Values estimated by a neural network for known or invented materials (not first-principles results):

[ML-r²SCAN] BaTeF6 in P21: electronic permittivity by r2SCAN = 2.5
[ML-HSE06] SrLaSnB3O9 in C2/c: electronic permittivity = 3.1
[ML-HSE06] Ca(HF2)F in Cmce: electronic permittivity = 2.0
[ML-HSE06] Li2CeMoF8 in P-1: electronic permittivity = 2.2
[ML-HSE06] MgZn2F6 in P-31m: electronic permittivity = 2.2
[ML-HSE06] NaLi2ErO3 in P21/c: electronic permittivity = 3.1
[ML-HSE06] Na4Cu2S3 in I41/a: electronic permittivity = 3.8
[ML-r²SCAN and HSE06] Y7CdF23 in Pm: electronic permittivity = 2.4
[ML-HSE06] YMoN3 in Ama2: electronic permittivity = 6.9
[ML-HSE06] Sr2FeN2 in P-1: electronic permittivity = 6.1
[ML-r²SCAN] Li8Ir3PdO12 in P4/nmm: electronic permittivity by r2SCAN = 9
[ML-HSE06] Co(MnO)2(PO4)2·4H2O in P-1: electronic permittivity = 3.3
[ML-r²SCAN and r²SCAN+rVV10] BiCdSe2Cl in C2/m: electronic permittivity = 8
[ML-r²SCAN] potassium trithionate in Pnma: electronic permittivity = 2.5
[ML-HSE06] InHF2 in Pnma: electronic permittivity = 3.0
[ML-HSE06] NaZnAsS4 in I-4: electronic permittivity = 4.4
[ML-HSE06] WIn3Al8Sb12 in P1: electronic permittivity = 12
[ML-HSE06, on the structure from r²SCAN] Y16Al15RhO48 in P-1: electronic permittivity in HSE06 = 3.8
[ML-r²SCAN] Mg4Te3S in I-42m: electronic permittivity by r2SCAN = 4.8
[ML-HSE06] MgCdHg2Se4 in I-42m: electronic permittivity = 6.9
[ML-r²SCAN] Zn10Mg5Te3Mo2O30 in I4/m: electronic permittivity by r2SCAN = 4.2
[ML-r²SCAN] Hg8ZnS9 in C2: electronic permittivity by r2SCAN = 9
[ML-HSE06] MgPtTeO6 in P-31c: electronic permittivity = 4.3
[ML-HSE06] YBiS3 in P21/m: electronic permittivity = 7.1